Machine-learning estimates, not calculations

[ML-estimated r²SCAN+rVV10] V3B4 (112) (Immm)/CaZn2As2 (0001) (P-3m1) (remark: this method failed a lab check: work of separation): work of separation W_sep = 1.88 J/m2